Estimated by a model fitted to DFT

Within estimated HSE06, a complex of C occupying one Ga site and Cu at an interstitial site at nearest-neighbour separation in hexagonal GaN is found to have a charge-conserving binding energy for C_Ga(+1) + Cu_i(-1) → C_Ga–Cu_i(0) of 2.89 eV. Ga on Ge's site next to interstitial Fe in rutile GeO2 was studied in surrogate HSE06, where its binding energy (attraction positive) for Ga_Ge(-1) + Fe_i(+2) → Ga_Ge–Fe_i(+1) equals 1.14 eV. Within surrogate HSE06, the Cd_Zn-Si_Zn complex in wurtzite ZnO is found to have a binding energy (positive if they attract) (between neutral defects) of 0.16 eV. The Ge monovacancy paired with interstitial N at nearest-neighbour distance in diamond-cubic Ge (Fd-3m) was studied in ML-predicted HSE06, where its energy released by the reaction v_Ge(-1) + N_i(+1) → v_Ge–N_i(0) equals 2.21 eV. Within ML-estimated HSE06, a V_O vacancy beside Re replacing an In atom in crystalline InGaZnO4, with Ga and Zn ordered in rows is found to have a binding energy (positive if they attract) (Re_In(0) + v_O(0) → Re_In–v_O(0)) of 0.28 eV. Within estimated HSE06, sulfur in place of one silicon atom next to an extra, interstitial oxygen atom in 3C-SiC (F-43m) is found to have an association energy for S_Si(+1) + O_i(0) → S_Si–O_i(+1) of 0.58 eV. Within ML-estimated HSE06, one Pd atom in place of a host Si atom adjacent to the Si_i defect in diamond cubic Si is found to have a binding energy of the pair in charge state 0 of 2.47 eV. Within surrogate HSE06, Te in place of one N atom beside S substituting for N in β-Si3N4 (P63/m) is found to have a complex binding energy for total charge +2 of -0.34 eV.